Surrogate-model predictions

Within ML-predicted r2SCAN+rVV10, a film of Pd(111) on WSi2(110) (molybdenum disilicide type) (remark: this method has passed no lab check, and failed one on pairs that react) is found to have a work of separation of 4.26 J/m². orthorhombic Ni2Si(101) on a trigonal BaMg2As2(0001) substrate was studied in ML-predicted r2SCAN+rVV10 (remark: this method failed a lab check: work of separation), where its work of separation equals 1.63 J/m². Within ML-predicted r2SCAN+rVV10, a film of Ir(111) on Sr-ended SrMoO3(001) (cubic perovskite type) (remark: this method has passed no lab check, and failed one on pairs that react) is found to have a work of separation of 1.73 J/m². Within ML-predicted r2SCAN+rVV10, P6/mmm YGa2(10-11) on F-43m InSb(110) (remark: this method failed a lab check: work of separation) is found to have a work of separation of 1.14 J/m². Pnnm OsSb2(010) on P63/mmc MgMoN2(0001) was studied in ML-predicted r2SCAN+rVV10, where its work of separation equals 1.65 J/m². Within ML-predicted r2SCAN+rVV10, tetragonal GeO2(100) on a cubic RbH(100) substrate is found to have a work of separation of 0.51 J/m². Within ML-predicted r2SCAN+rVV10, cubic GaAs(100) on a rhombohedral NaYS2(10-14) substrate is found to have a work of separation of 0.78 J/m². Within ML-predicted r2SCAN+rVV10, a film of Sb(0001) on MgF2(100) (rutile type) (remark: this method failed a lab check: a work of adhesion's change between two substrates) is found to have a work of separation of 0.21 J/m². Within ML-predicted r2SCAN+rVV10, Fm-3m Ir2P(110) on Fm-3m Ag(100) is found to have a work of separation of 2.69 J/m². cubic TiTc(110) on a trigonal Ti2O(10-10) substrate was studied in ML-predicted r2SCAN+rVV10, where its work of separation equals 4.81 J/m². P42/mnm MgH2(100) on Imma Zn2SnO4(010) [spinel (110)] was studied in ML-predicted r2SCAN+rVV10, where its work of separation equals 2.72 J/m². Within ML-predicted r2SCAN+rVV10, cubic BAs(110) on a tetragonal BaTiO3(110) substrate is found to have a work of separation of 1.55 J/m². cubic K(110) on a cubic IrSb3(110) substrate was studied in ML-predicted r2SCAN+rVV10 (remark: this method failed a lab check: work of separation), where its work of separation equals 1.22 J/m². P21/c LaTaO4(100) on Fd-3m ZnAl2O4(110) was studied in ML-predicted r2SCAN+rVV10, where its work of separation equals 1.62 J/m². Within ML-predicted r2SCAN+rVV10, cubic V3Sb(100) on a rhombohedral NaLuS2(10-14) substrate (remark: this method failed a lab check: work of separation) is found to have a work of separation of 1.16 J/m². Pnma Cr3C2(001) on Fm-3m BaO(100) was studied in ML-predicted r2SCAN+rVV10 (remark: this method failed a lab check: work of separation), where its work of separation equals 1.2 J/m². Within ML-predicted r2SCAN+rVV10, cubic TaN(100) on a tetragonal HfSiS(001) substrate is found to have a work of separation of 1.34 J/m². Within ML-predicted r2SCAN+rVV10, tetragonal Cu2ZnGeS4(110) on a rhombohedral GeTe(11-20) substrate is found to have a work of separation of 0.59 J/m². Within ML-predicted r2SCAN+rVV10, I41/amd Mo2N(100) on Pm-3m CoAl(110) is found to have a work of separation of 3.55 J/m². Within ML-predicted r2SCAN+rVV10, cubic TmAu(111) on a trigonal SrMg2Bi2(10-11) substrate (remark: this method failed a lab check: work of separation) is found to have a work of separation of 1.39 J/m². orthorhombic CsO(010) on a hexagonal WS2(0001) substrate was studied in ML-predicted r2SCAN+rVV10, where its work of separation equals 0.42 J/m². Pm-3n Mo3Si(100) on Pm-3m LaPb3(111) was studied in ML-predicted r2SCAN+rVV10, where its work of separation equals 2.33 J/m². Within ML-predicted r2SCAN+rVV10, rhombohedral NaN3(01-12) on a cubic InAs(110) substrate is found to have a work of separation of 0.27 J/m². rhombohedral RbHoO2(10-11) on a trigonal La2O3(0001) substrate was studied in ML-predicted r2SCAN+rVV10, where its work of separation equals 0.82 J/m². trigonal HfTe2(0001) on a cubic Na(111) substrate was studied in ML-predicted r2SCAN+rVV10, where its work of separation equals 0.77 J/m². Cmmm Ta5B6(010) on P21/c La2SiO5(100) was studied in ML-predicted r2SCAN+rVV10 (remark: this method failed a lab check: work of separation), where its work of separation equals 1.33 J/m². tetragonal Cu2ZnSnS4(001) on a cubic Cu3NbSe4(100) substrate was studied in ML-predicted r2SCAN+rVV10, where its work of separation equals 1.16 J/m². Within ML-predicted r2SCAN+rVV10, W(100) (Pm-3n) on a tetragonal BiOCl(001) substrate (remark: this method failed a lab check: work of separation) is found to have a work of separation of 0.78 J/m². Within ML-predicted r2SCAN+rVV10, hexagonal NiSb(10-11) on a rhombohedral CuGaO2(01-12) substrate (remark: this method failed a lab check: work of separation) is found to have a work of separation of 1.18 J/m². cubic PbTiO3(100) on a hexagonal Si3N4(10-10) substrate was studied in ML-predicted r2SCAN+rVV10, where its work of separation equals 2.68 J/m². Within ML-predicted r2SCAN+rVV10, Pm-3m BaNbO3(111) on P63/mmc WS2(0001) (remark: this method failed a lab check: work of separation) is found to have a work of separation of 1.41 J/m². a film of TiAl(101) on SiC(110) (zinc blende structure) was studied in ML-predicted r2SCAN+rVV10 (remark: this method failed its lab check), where its work of separation equals 3.46 J/m².